Approximate values from a learned model (not calculations):

SrFeO4 (space group Pnma) by ML-DFT (r2SCAN) → hole mass 4.6 m_e
BaGeSnO6 (space group P312) by ML-DFT (r2SCAN) → hole mass 5.2 m_e
Ca3Ge2Cl12 (space group No. 12) by ML-r2SCAN+rVV10 → hole mass 7.3 m_e
LiEuMo2O8 (space group I-4) by ML-DFT (r2SCAN) → hole mass 6.7 m_e